Estimated by a model fitted to DFT

[estimated r2SCAN+rVV10] Fm-3m ScSe(100) on Fm-3m Ir2P(111): work of separation = 2.45 J/m²
[estimated r2SCAN+rVV10] cubic Nb3Pt(110)/hexagonal Ti3Se4(10-10) junction: work of separation = 2.53 J/m²
[estimated r2SCAN+rVV10] R-3m RbTmO2(10-11) on R-3m RbSmO2(10-11): work of separation = 0.78 J/m²
[estimated r2SCAN+rVV10] hexagonal ZrNi3(0001)/hexagonal Zr3Al3C5(0001) junction: work of separation = 3.15 J/m²